Estimates, from a fitted model

Each compound, then its ML-estimated band gap energy [electronvolts]
FeVSbS6 = 0.9
Ca2Cu4P3Pd9S16 = 1.5
CsAg0.5Cu1.5TeS6 = 1.7
MnPGeS2 = 1.5
Ba3O12Sb3Y = 4.0
La0.3Y0.7TlGeSe4 = 1.7
PdSeO = 1.1
Li6CdN2O7 = 3.3